Predictions of a model fitted to DFT for known or invented materials (not simulated directly)

B5NaO9Sr [P21/c], vacant Na site / ML-DD-RSH-CAM (remark: further charges may be stable) / (0/−) acceptor level above the valence band 2.8 eV
interface between Ni3B and diamond (001) / ML-r2SCAN with HSE06 band edges (remark: this method failed a lab check) / φBn 4.4 eV
Hf9SeTa4 [P63/mmc], migration of the Se interstitial, path: the easiest / ML-r2SCAN on a learned potential's paths / diffusion energy barrier 2.2 eV
Al35As18P18V [R-3m], temperature: 300 / ML-r2SCAN+rVV10 / isotope-pure κph at T = 300 K, averaged over directions (BTE, r2SCAN) 26 W m⁻¹ K⁻¹
Sc3Ag2Al7 [R-3m] / ML-r2SCAN / heat of formation -0.4 eV atom⁻¹
MgGa2Te3Se [P1] / ML-r2SCAN+rVV10 / bulk elastic modulus 33 GPa
a-P-Sb-Te (34 at.% Sb and 30 at.% Te, balance P) / ML-r2SCAN+rVV10 (remark: a learned potential made the glass) / formation energy per atom 0.1 eV atom⁻¹
K6ScSbSe18 [P21/m] / ML-r2SCAN / high-frequency dielectric constant ε∞ (r2SCAN) 6.1